Approximate values from a learned model for real and hypothetical materials.

With ML-DFT (r2SCAN), we obtain for Mo on O-terminated diamond(111) an interfacial energy per unit area (γ_int) of -3.78 J/m2. Calculations on Re on F-terminated diamond(110) with ML-DFT (r2SCAN) yield an interfacial energy per unit area (γ_int) of -1.59 J/m2. With ML-DFT (r2SCAN), we obtain for ZrCo2 on 4H-SiC(0001) an interfacial energy per unit area (γ_int) of 1.33 J/m2. Calculations on La4Rh3 on SiGe(110) with ML-DFT (r2SCAN) yield an interfacial energy per unit area (γ_int) of -0.50 J/m2. With ML-DFT (r2SCAN), we obtain for YPb2 on 3C-SiC(001) an interfacial energy per unit area (γ_int) of 1.64 J/m2. With ML-DFT (r2SCAN), we obtain for ScRh on 4H-SiC(0001) an interfacial energy per unit area (γ_int) of 1.68 J/m2. Calculations on Yb on AlSb(110) with ML-DFT (r2SCAN) yield an interfacial energy per unit area (γ_int) of -1.80 J/m2. With ML-DFT (r2SCAN), we obtain for ZrRu2 on 4H-SiC(0001) an interfacial energy per unit area (γ_int) of 0.88 J/m2. With ML-DFT (r2SCAN), we obtain for LaRh2 on AlP(001) an interfacial energy per unit area (γ_int) of 0.00 J/m2. With ML-DFT (r2SCAN), we obtain for TiGa3 on GaSb(001) an interfacial energy per unit area (γ_int) of 1.09 J/m2. With ML-DFT (r2SCAN), we obtain for LaTe on InP(001) an interfacial energy per unit area (γ_int) of -0.04 J/m2. With ML-DFT (r2SCAN), we obtain for Zr2Pd on AlGaAs2(110) an interfacial energy per unit area (γ_int) of -0.01 J/m2. With ML-DFT (r2SCAN), we obtain for NbRh on CdZnTe2(110) an interfacial energy per unit area (γ_int) of 0.82 J/m2. Calculations on V2Ga5 on CdTe(110) with ML-DFT (r2SCAN) yield an interfacial energy per unit area (γ_int) of 1.13 J/m2. With ML-DFT (r2SCAN), we obtain for Zr3Ga2 on 6H-SiC(0001) an interfacial energy per unit area (γ_int) of 1.40 J/m2. With ML-DFT (r2SCAN), we obtain for VCoSi on Si(111), with segregated Ge an interfacial energy per unit area (γ_int) of 1.37 J/m2. With ML-DFT (r2SCAN), we obtain for NbPtSi on InAlAs2(001) an interfacial energy per unit area (γ_int) of 1.23 J/m2. With ML-DFT (r2SCAN), we obtain for VIr3 on In2AsP(001) an interfacial energy per unit area (γ_int) of 1.04 J/m2. Calculations on Co on InP(110) with ML-DFT (r2SCAN) yield an interfacial energy per unit area (γ_int) of 1.36 J/m2. Calculations on NbGe2 on ZnTe(001) with ML-DFT (r2SCAN) yield an interfacial energy per unit area (γ_int) of 1.20 J/m2. With ML-DFT (r2SCAN), we obtain for Ti4P3 on α-Ga2O3(0001) an interfacial energy per unit area (γ_int) of -2.29 J/m2. With ML-DFT (r2SCAN), we obtain for V3Ir on GaAs(001) an interfacial energy per unit area (γ_int) of 1.31 J/m2. Calculations on AuAl2 on AlGaAs2(110) with ML-DFT (r2SCAN) yield an interfacial energy per unit area (γ_int) of 0.95 J/m2. With ML-DFT (r2SCAN), we obtain for Ni3Ge on ZnO(0001) an interfacial energy per unit area (γ_int) of 1.56 J/m2.